Estimated by a model fitted to DFT

ML-estimated r2SCAN+rVV10 run on W2C(010) [Pbcn]/Ir(111) [Fm-3m] interface finished: work of separation per unit area = 5.66 J/m2
ML-estimated r2SCAN+rVV10 run on Mo3Si(100) [Pm-3n]/Ir(100) [Fm-3m] interface finished: work of separation per unit area = 5.41 J/m2
ML-estimated r2SCAN+rVV10 run on LaCu2(0001) [P6/mmm]/Rb2Se(111) [Fm-3m] interface (remark: this method failed a lab check: work of separation) finished: work of separation per unit area = 0.45 J/m2
ML-estimated r2SCAN+rVV10 run on TaN(11-20) [P-62m]/Ba2ZnN2(001) [I4/mmm] interface (remark: this method failed a lab check: work of separation) finished: work of separation per unit area = 1.51 J/m2